Calculated results with some random noise added

3C-SiC (F-43m), C_Si-P_Si complex
functional: approximate HSE06
binding energy (positive if they attract) (between neutral defects): -0.11 eV

wurtzite AlN, Al monovacancy immediately neighbouring the Be-on-Al substitution
functional: approximate HSE06
remark: Be_Al–v_Al can rearrange into a lower defect; v_Al can rearrange into a lower defect
fixed-charge binding energy for Be_Al(0) + v_Al(0) → Be_Al–v_Al(0): 0.45 eV

zinc-blende GaAs (F-43m), Be_Ga-In_Ga complex
functional: approximate HSE06
equilibrium binding energy at the valence band's top: 0.13 eV

α-Al2O3, Y_Al-V_Al complex
functional: approximate HSE06
remark: Y_Al–v_Al can rearrange into a lower defect; v_Al can rearrange into a lower defect
reaction energy gain for Y_Al(0) + v_Al(0) → Y_Al–v_Al(0): 1.21 eV

bixbyite In2O3, Ga_In-W_In pair
functional: approximate HSE06
binding energy (positive if they attract) (Fermi level at the conduction band's bottom): -0.01 eV

wurtzite BeO (P63mc), fluorine atom occupying an oxygen site next to fluorine on the oxygen site
functional: approximate HSE06
remark: F_O–F_O(-4) may not be converged; the host may rearrange around F_O–F_O(-4); some electrons of F_O(-3) may be the host's own
binding energy (positive if they attract) (Fermi level at the conduction band's bottom): -0.18 eV

zinc-blende GaSb, complex of a single Zn atom replacing Ga and one Zn atom in place of a host Ga atom at nearest-neighbour separation
functional: approximate HSE06
binding energy (positive if they attract) (between neutral defects): -0.28 eV

silicon, Al_Si substitution paired with a selenium atom occupying a silicon site
functional: approximate HSE06
binding energy, neutral complex from neutral partners: 2.15 eV

monoclinic ZrO2, Ca on Zr's site next to Ti on Zr's site
functional: approximate HSE06
remark: the host may rearrange around Ca_Zr–Ti_Zr(0); the host may rearrange around Ca_Zr(0)
complex binding energy for total charge 0: 0.87 eV

HfSiO4 (I41/amd), complex of substitutional silicon on the hafnium sublattice and silicon at a hafnium site
functional: approximate HSE06
remark: some electrons of Si_Hf–Si_Hf(-4) may be the host's own; Si_Hf–Si_Hf(-4) may not be converged
energy lowering upon pairing, Si_Hf(-2) + Si_Hf(-2) → Si_Hf–Si_Hf(-4): 1.16 eV

beta-Ga2O3, complex of one Cl atom in place of a host O atom and a single S atom replacing O at nearest-neighbour separation
functional: approximate HSE06
binding energy associated with Cl_O(+1) + S_O(+2) → Cl_O–S_O(+3): -0.6 eV

HfZrO4 (Pc), substitutional Si on the Hf sublattice next to W substituting for Hf, an ordered alloy
functional: approximate HSE06
binding energy for all-neutral constituents: 0.52 eV

wurtzite ZnO (P63mc), substitutional Mg on the Zn site directly beside an extra Li atom between lattice sites
functional: approximate HSE06
binding energy (attraction positive) for Mg_Zn(0) + Li_i(+1) → Mg_Zn–Li_i(+1): 0.41 eV

wurtzite GaN (P63mc), substitutional oxygen on the nitrogen sublattice next to a nitrogen atom at an interstitial site
functional: approximate HSE06
binding energy at E_F = mid-gap: 0.18 eV

α-quartz SiO2, Al_Si substitutional defect with Ge on the Si sublattice as its nearest neighbour
functional: approximate HSE06
energy released by the reaction Al_Si(-1) + Ge_Si(0) → Al_Si–Ge_Si(-1): -0.18 eV

rutile SnO2, Al on the Sn sublattice next to N at a site normally held by O
functional: approximate HSE06
binding energy (positive if they attract) (Al_Sn(-1) + N_O(0) → Al_Sn–N_O(-1)): -0.44 eV

InGaZnO4 (P2/m), one Al atom in place of a host Zn atom with Hf on the In sublattice as its nearest neighbour, an ordered alloy
functional: approximate HSE06
charge-neutral pair binding energy: -0.6 eV

sinoite (Si2N2O), complex of P at a site normally held by Si and P substituting for Si at nearest-neighbour separation
functional: approximate HSE06
stabilization energy of the pair in P_Si(-1) + P_Si(+1) → P_Si–P_Si(0): 1.76 eV

zinc-blende CdTe, Cl substituting for Te directly beside an extra H atom between lattice sites
functional: approximate HSE06
neutral complex dissociation energy: 1.75 eV

zinc-blende InP (F-43m), N-on-P substitution immediately neighbouring a single N atom replacing P
functional: approximate HSE06
binding energy with pair and constituents neutral: -0.02 eV

o-HfO2 (Pca21), complex of an yttrium atom occupying a hafnium site and a vacant oxygen site
functional: approximate HSE06
binding energy (positive if they attract) (Y_Hf(-1) + v_O(+2) → Y_Hf–v_O(+1)): 0.32 eV

h-BN (P63/mmc), interstitial hydrogen beside a missing boron atom
functional: approximate HSE06
remark: v_B can rearrange into a lower defect
binding energy at E_F = mid-gap: 4.45 eV

alpha-Ge, substitutional Bi on the Ge sublattice paired with a vacancy on the Ge site
functional: approximate HSE06
pair binding energy (Bi_Ge(+1) + v_Ge(-3) → Bi_Ge–v_Ge(-2)): 1.8 eV

zinc-blende AlAs, vacancy on the Al sublattice and one Te atom in place of a host As atom on neighbouring sites
functional: approximate HSE06
remark: v_Al can rearrange into a lower defect
binding energy (positive if they attract) (Te_As(+1) + v_Al(-2) → Te_As–v_Al(-1)): 1.79 eV